Estimated by a model fitted to DFT

wurtzite AlN, 1NN complex of a single O interstitial with one Fe atom in place of a host Al atom by estimated HSE06 (remark: shallow levels aren't counted) → E(-2/-3) − E_VBM 4.63 eV
4H-SiC, substitutional Al on the Si site with one Cl atom in place of a host Si atom as its nearest neighbour by ML-estimated HSE06 (remark: shallow levels aren't counted) → -1/-2 ionization level above the VBM 2.91 eV
α-quartz SiO2 (P3221), complex of a Ga atom occupying a Si site and a Cr_i interstitial by ML-estimated HSE06 (remark: shallow levels aren't counted) → transition level for 0/-1 relative to the VBM 5.91 eV
zinc-blende SiGe (F-43m), Li on Ge's site next to a vacancy of Si, an ordered alloy by surrogate HSE06 (remark: shallow levels aren't counted) → 0/-1 ionization level above the VBM 0.26 eV
wurtzite GaN, Ba_Ga-Ga_i complex by ML-estimated HSE06 (remark: shallow levels aren't counted) → +2/0 ionization level above the VBM 2.85 eV
monoclinic ZrO2 (P21/c), Ba on Zr's site next to N on O's site by surrogate HSE06 (remark: shallow levels aren't counted) → location of ε(0/-1) above the valence band edge 2.24 eV
monoclinic HfO2, Na_Hf substitution next to Nb at a Hf site by ML-predicted HSE06 (remark: shallow levels aren't counted) → energy of the -2/-3 transition above the valence band top 4.52 eV
bulk hexagonal BN, 1NN complex of the Si-on-B substitution with Sn on the B sublattice by ML-estimated HSE06 (remark: shallow levels aren't counted) → position of the +1/0 level above the VBM 2.38 eV
crystalline InGaZnO4, with Ga and Zn ordered in rows, Cd_In-Si_Ga pair by ML-predicted HSE06 (remark: shallow levels aren't counted) → transition level above valence band (+1/0) 0.34 eV
HfZrO4 (Pc), nearest-neighbour pair of Y on the Hf sublattice and the Se_O substitutional defect, an ordered alloy by ML-HSE06 (remark: shallow levels aren't counted) → (-1/-3) level measured from the valence band maximum 5.51 eV
β-Si3N4, Si vacancy beside Mn replacing a Si atom by ML-HSE06 (remark: shallow levels aren't counted) → position of the -3/-4 level above the VBM 3.65 eV
orthorhombic Si2N2O, nearest-neighbor pair of a Fe_i interstitial and a N_O substitution by estimated HSE06 (remark: shallow levels aren't counted) → transition level above valence band (+1/0) 2.08 eV